Learned estimates of DFT results for real and hypothetical materials

According to ML-r²SCAN, AuPb on amorphous SiO2 (remark: a learned potential made the glass; this method failed a lab check) has a WF_eff of 3.85 eV.

According to ML-r²SCAN, amorphous ZrO2 with a crystalline W3Zr overlayer (remark: a learned potential made the glass; this method failed a lab check) has a WF_eff of 3.76 eV.

According to ML-r²SCAN, amorphous ZrO2 with a PdTa overlayer, with 2 O/nm² at the interface (remark: a learned potential made the glass; this method failed a lab check) has a WF_eff of 4.05 eV.

According to ML-r²SCAN, amorphous ZrO2 with an Os3Sc overlayer (remark: a learned potential made the glass; this method failed a lab check) has a WF_eff of 3.94 eV.

According to ML-r²SCAN, amorphous ZrO2 with a Sr3W overlayer (remark: a learned potential made the glass; this method failed a lab check) has a WF_eff of 3.55 eV.

At the ML-r²SCAN level, amorphous SiO2 with a crystalline InW overlayer (remark: a learned potential made the glass; this method failed a lab check) shows a WF_eff of 4.11 eV.

At the ML-r²SCAN level, amorphous ZrO2 with a crystalline NbAlN2 overlayer, with 4.5 O/nm² at the interface (remark: a learned potential made the glass; this method failed a lab check) shows a WF_eff of 4.10 eV.

At the ML-r²SCAN level, amorphous SiO2 with a CrIr overlayer (remark: a learned potential made the glass; this method failed a lab check) shows a WF_eff of 4.48 eV.

According to ML-r²SCAN, amorphous Al2O3 with a largely disordered MgLu overlayer (remark: a learned potential made the glass; this method failed a lab check) has a WF_eff of 3.26 eV.

According to ML-r²SCAN, crystalline PtN on amorphous ZrO2 with 7 O/nm² between them (remark: a learned potential made the glass; this method failed a lab check) has a WF_eff of 5.60 eV.

According to ML-r²SCAN, amorphous SiO2 with a crystalline Hf3ZrN4 overlayer (remark: a learned potential made the glass; this method failed a lab check) has a WF_eff of 4.66 eV.

At the ML-r²SCAN level, amorphous SiO2 with a PtTl overlayer (remark: a learned potential made the glass; this method failed a lab check) shows a WF_eff of 3.80 eV.